Rough figures, taken from calculations and perturbed at random.

Estimated energy change on moving the impurity from bulk germanium to the interface for substitutional Sn on the Ge site at the GaAs/Ge(001) interface (1.55 x 10^14 cm^-2) (approximate r2SCAN meta-GGA): -0.18 eV.
If you need the unrelaxed work of separation W_sep for ML Sb2Te3 on a Mo(110) electrode (remark: the sheet didn't stay whole), approximate r2SCAN+rVV10 gives 2.2 J m⁻².
The entry for Fe on Ga's site next to Zn on Ga's site in β-Ga2O3 (C2/m) records the approximate PBE0 (2+/1+) thermodynamic transition level above the valence band edge as 0.42 eV.
The work of separation for R-3m KHoS2(10-14) on P63mc InN(10-10), according to approximate r2SCAN+rVV10, is about 1.2 J m⁻².
Note on B on Si's site next to S on Si's site in diamond cubic Si (Fd-3m): (1+/0) thermodynamic transition level above the valence band edge with approximate HSE06 hybrid DFT is 1.4 eV.
The approximate r2SCAN meta-GGA functional places the GB segregation energy E_seg per defect for a Σ11(113) grain boundary in Rh with P in hole 1 at about -1.15 eV.
For the H_i-V_O complex in cuprite (cuprous oxide) (remark: the atom fills the vacancy), the approximate r2SCAN meta-GGA metastable (1+/0) thermodynamic transition level above the valence band edge is about 0.06 eV.
If you need the site energy inside Si0.75Ge0.25 with respect to that inside Si for the Si0.75Ge0.25/Si(001) heterojunction with Sn on an interfacial Ge or Si site (1.69 x 10^14 cm^-2) (remark: the alloy is an ordered stand-in), approximate r2SCAN meta-GGA gives -0.1 eV.
Note on the As_Si defect with 2 Ti and 3 Si in its coordination shell at site 1 in plane 1 of the Si/a-Ti0.50Si0.50 junction (wide sample 1): energy change on segregation from the bulk with approximate r2SCAN (VASP, relaxed) is about -1.72 eV.
The approximate HSE06 hybrid DFT result for the barrier to long-range migration in three dimensions of P diffusing interstitially in Y3Al5O12 (YAG) (Ia-3d, No. 230, garnet, 1- charge state) (remark: In r2SCAN a form with the displaced host atom further from the guest, or the host further rearranged, lies up to 0.3 eV below the lowest compact form) is about 0.07 eV.
At the approximate HSE06 hybrid DFT level, the metastable (0/1-) thermodynamic transition level below the conduction band edge for the H_i-V_Te complex in ZnTe (zinc telluride) (F-43m, No. 216) (remark: the host may rearrange around v_Te–H_i(-1); v_Te–H_i can rearrange into a lower defect) is about 1.66 eV.
The approximate r2SCAN meta-GGA barrier to migration along the (0 0 1) plane for Co diffusing interstitially in AlN (aluminum nitride) (P63mc, No. 186, wurtzite, 1+ charge state, unpaired electrons: 2) is 1.13 eV.
Entry for the interface of AlP with In0.0625Ga0.9375P grown on GaP(001): approximate HSE06+SOC valence-band offset (first layer minus the second layer) = about -0.7 eV.
The approximate HSE06 hybrid DFT (1+/0) thermodynamic transition level above the valence band edge for the N_O-Ca_Zr complex in monoclinic zirconia (P21/c, No. 14) (remark: the host may rearrange around Ca_Zr–N_O(0)) is 2.4 eV.
For a system consisting of substitutional Mg on the Al, Ga or In site at the In0.5Al0.5As/In0.5Ga0.5As(001) heterointerface (0.72 x 10^14 cm^-2), the approximate r2SCAN meta-GGA bulk-to-interface segregation energy ΔE_seg (In0.5Al0.5As bulk reference) is -0.07 eV.
Our approximate r2SCAN meta-GGA estimate of the highest transition-state energy among solute hops for Al migration by the vacancy mechanism in Nb (Im-3m, bcc, on Nb's site, paired with a vacancy of Nb) is 0.7 eV.
For the pair binding energy (Fermi level at the conduction band minimum, isolated defects minus complex) of C on S's site next to Ta on Mo's site in 2H-MoS2 (P63/mmc), approximate HSE06 hybrid DFT yields -0.2 eV.
For Ga on Zr's site next to Si on Zr's site in monoclinic ZrO2 (P21/c), the pair binding energy (neutral pair from neutral constituents, isolated defects minus complex) expected from approximate HSE06 hybrid DFT is about 1.46 eV.
